crystal & space group & case & theory & median speed (heat carriers) [km/s] \\
\hline
Sr6Si2Te3Se7 & P-3m1 & 300 K & ML-r2SCAN+rVV10 & 1.69 \\
Cu2SnHg2Ge3P8 & P-1 & at 300 K & ML-r²SCAN & 2.09 \\
SrRhRuO6 & P312 & at 300 K & ML-r²SCAN & 2.71 \\
OFeF5 & C2/c & at 300 K & ML-r2SCAN+U & 2.53 \\
aluminium niobate (AlNbO4) & Pnc2 & 300 K & ML-r²SCAN & 3.79 \\
Ba4NiNbO8 & Cmmm & at 300 K & ML-r2SCAN+U & 2.58 \\
TeS & Pnma & 300 K & ML-r2SCAN+rVV10 & 1.50 \\
InZnSbSe & R3m & 300 K & ML-r2SCAN+rVV10 & 1.86 \\